The following values are all machine-learning estimates of the named functional's results, rather than calculations or measurements. Some random noise has been added.

Going by surrogate DFT (r2SCAN), the segregation energy (final minus initial energy as the dopant leaves the semiconductor interior for the best interface site) for the Ta2Ni/Si (111) interface with Ge on a host lattice site (remark: an idealized interface) should be 0.23 eV.
We report the surrogate DFT (r2SCAN) interface segregation energy for one C atom in place of a host Ge atom at the C49-TiSi2/Ge (110) interface (remark: an idealized interface) as about -1.4 eV.
The segregation energy (energy change on moving the dopant from inside the semiconductor to its most stable interface site) obtained with surrogate DFT (r2SCAN) for the Pd interstitial at the plane of contact between MoNi4 and Si (111) (remark: an idealized interface) is about -1.54 eV.
For one Be atom in place of a host Ge atom at the interface of Ge (001) with an overlayer of ZrSi (remark: an idealized interface), we find the surrogate DFT (r2SCAN) interfacial segregation energy to be -0.7 eV.
Within surrogate DFT (r2SCAN), the segregation energy (dopant energy at the best interface site minus that inside the semiconductor) for vanadium at an interstitial site at the Mo3Si/Si (110) interface (remark: an idealized interface) comes to -2.8 eV.
Entry for a defect pair of a Mn substitutional and the vanadium interstitial in diamond cubic Si (No. 227): surrogate hybrid DFT (HSE06) association energy for neutral pair from neutral constituents (positive means attraction) = 3.16 eV.
As for an overlayer of Pb (001) on LiNbO3 (11-20) with O at 0.29 monolayer coverage at the buried interface (remark: this method failed a lab check: a work of adhesion's change between two substrates), the relaxed separation work (lower of the values for leaving the impurity on the film or on the substrate) with surrogate r2SCAN+rVV10 comes out at 0.8 J/m^2.
According to surrogate DFT (r2SCAN), the segregation energy per dopant atom for YSe on SiGe (001) with interstitial Au at the interface (remark: an idealized interface) equals about -1.99 eV.
With exchange and correlation described by surrogate hybrid DFT (HSE06), the complex binding energy for neutral defects (positive means attraction) for a complex of a C substitutional on As and Fe in an interstitial position (C_{As}–Fe_{i}) in zinc-blende BAs is 1.9 eV.
What does surrogate r2SCAN+rVV10 give for the work of adhesion (energy per area to part the interface into relaxed surfaces, leaving the impurity where the energy is lower) of the interface between Pb (001) and WSi2 (110) containing a sheet density of 5.0e14 H atoms per cm² (remark: this method has passed no lab check, and failed one on pairs that react)? 0.93 J/m^2.
As for an interstitial Sc atom in the interfacial region of V3Ge (relaxed from COD 1538974)/SiGe (110) (remark: an idealized interface), the segregation energy (energy change on moving the dopant from inside the semiconductor to its most stable interface site) with surrogate DFT (r2SCAN) comes out at -2.4 eV.
The surrogate hybrid DFT (HSE06) prediction for the binding energy of the added interstitial of interstitial Hf bound to a single Te3V defect in diamond cubic Si (Fd-3m) (remark: all defects neutral) is 1.3 eV.
Q: What is the surrogate DFT (r2SCAN) relaxed adhesion energy (work per area to split the interface, minimized over which surface keeps the impurity) for Cu (111)/LiNbO3 (11-20) with O impurities at 4.9e14 cm⁻² between film and substrate (remark: not checked against measurements)? A: 0.9 J/m^2.
For an interface between PdGe and Ge (111) containing the H_i defect (remark: an idealized interface), the bulk-to-interface transfer energy (dopant energy at the best interface site minus that in the semiconductor) expected from surrogate DFT (r2SCAN) is about -1.6 eV.
Entry for an interstitial Hf atom in the interfacial region of Nb3Ge (A15)/Si (111) (remark: an idealized interface): surrogate DFT (r2SCAN) segregation energy (dopant energy at the best interface site minus that inside the semiconductor) = -3.04 eV.
